Estimates from a network trained on simulations

formula	symmetry	functional	ratio of bulk modulus to shear modulus
CaNiIrO6	P312, #149	ML-r2SCAN+U	2.2